Machine-learning estimates for possibly hypothetical materials (not calculations).

monoclinic TiZn3Sn2As3P3 (space group #8), point defect Vac_P
functional: ML-HSE06
remark: further charges may be stable
ε(-1/0) − Ev: 0.70 eV

monoclinic Li2In2AlGe2As (space group #9), point defect Vac_Al
functional: ML-HSE06
remark: further charges may be stable
ε(-1/0) − Ev: 0.18 eV

hexagonal Ta6O13(PtO3)2 (space group #176), point defect Pt_i
functional: ML-HSE06
remark: further charges may be stable
ε(-1/0) − Ev: 2.69 eV

rhombohedral YAl3(BO3)4 (space group #155), point defect Ca_Al
functional: ML-r2SCAN with HSE06 band edges
remark: further charges may be stable
ε(-1/0) − Ev: 1.72 eV

orthorhombic NaLaY4S8 (space group #70), point defect Vac_Na
functional: ML-DD-RSH-CAM
remark: further charges may be stable
ε(-1/0) − Ev: 0.72 eV

K3NbO2S2 (space group Fmm2), K vacancy
functional: ML-r2SCAN+rVV10 with HSE06 band edges
remark: further charges may be stable
ε(-1/0) − Ev: 0.86 eV

monoclinic Rb4FeRhF12 (space group #6), point defect Vac_F
functional: ML-DD-RSH-CAM
remark: further charges may be stable
ε(-1/0) − Ev: 5.07 eV

cubic CaSe (space group #225), point defect As_Se
functional: ML-HSE06
remark: further charges may be stable
ε(-1/0) − Ev: 1.07 eV

hexagonal WMnO2S2 (space group #187), point defect Ta_W
functional: ML-r2SCAN+rVV10 with HSE06 band edges
remark: further charges may be stable
ε(-1/0) − Ev: 0.32 eV

triclinic AgP15 (space group #2), point defect Si_P
functional: ML-r2SCAN+rVV10 with HSE06 band edges
remark: further charges may be stable
ε(-1/0) − Ev: 0.66 eV

tetragonal KCdSb (space group #129), point defect Cu_Sb
functional: ML-r2SCAN+rVV10 with HSE06 band edges
remark: further charges may be stable
ε(-1/0) − Ev: 0.25 eV

cubic Hg3BeTe4 (space group #215), point defect Hg_Te
functional: ML-r2SCAN+rVV10 with HSE06 band edges
remark: further charges may be stable
ε(-1/0) − Ev: 0.75 eV

wurtz-stannite Cu2HgSiS4, point defect Cu_Hg
functional: ML-DD-RSH-CAM
remark: further charges may be stable
ε(-1/0) − Ev: 0.67 eV

orthorhombic Mg2(BO3)I (space group #62), point defect Vac_I
functional: ML-DD-RSH-CAM
remark: further charges may be stable
ε(-1/0) − Ev: 5.44 eV

Zn3Be11S13 (space group P1), Zn vacancy
functional: ML-HSE06
remark: further charges may be stable
ε(-1/0) − Ev: 0.74 eV

Sr2CrPaS6 (space group P21/c), S on Pa's site
functional: ML-DD-RSH-CAM
remark: further charges may be stable
ε(-1/0) − Ev: 1.59 eV

orthorhombic Cs2LiPSe4 (space group #70), point defect P_Li
functional: ML-HSE06
remark: further charges may be stable
ε(-1/0) − Ev: 2.34 eV

monoclinic BiNbO4 (space group #12), point defect W_Nb
functional: ML-HSE06
remark: further charges may be stable
ε(-1/0) − Ev: 3.71 eV

tetragonal Zn3P2S8 (space group #118), point defect Zn_P
functional: ML-DD-RSH-CAM
remark: further charges may be stable
ε(-1/0) − Ev: 1.46 eV

Cd2Zn3Se3S2 (space group Cmc21), Zn vacancy
functional: ML-DD-RSH-CAM
remark: further charges may be stable
ε(-1/0) − Ev: 1.15 eV

CsNa3Te2 (space group C2/m), Na vacancy
functional: ML-r2SCAN with HSE06 band edges
remark: further charges may be stable
ε(-1/0) − Ev: 0.81 eV

Ruddlesden–Popper Ba3Zr2O7, point defect C_O
functional: ML-HSE06
remark: further charges may be stable
ε(-1/0) − Ev: 2.86 eV

tetragonal Rb2AgF6 (space group #139), point defect F_i
functional: ML-r2SCAN with HSE06 band edges
remark: further charges may be stable
ε(-1/0) − Ev: 1.85 eV

trigonal Lu8Sc21WClO46 (space group #143), point defect Sc_O
functional: ML-r2SCAN with HSE06 band edges
remark: further charges may be stable
ε(-1/0) − Ev: 4.12 eV